Neural-network predictions:

| Compound | Symmetry | Method | Remark | Result |
|---|---|---|---|---|
| GaSiSbTe glass (atomic ratio Ga:Si:Sb:Te = 38:11:22:29) | - | ML-r²SCAN+rVV10 | a learned potential made the glass | formation energy per atom -0.07 eV per atom |
| orthorhombic FeCdSiO4 | Imma, #74 | ML-hybrid DFT (HSE06) | - | high-frequency relative permittivity 3.64 |